Estimated by a model fitted to DFT

At the surrogate HSE06 level, zirconium substituting for indium paired with tantalum substituting for indium in CuAu-I ordered InGaAs₂ [P-4m2] (alloy with ordered site occupancy) shows an association energy for (Ta_In-Zr_In)• from Ta_In× + Zr_In• (positive if bound) of 0.08 eV.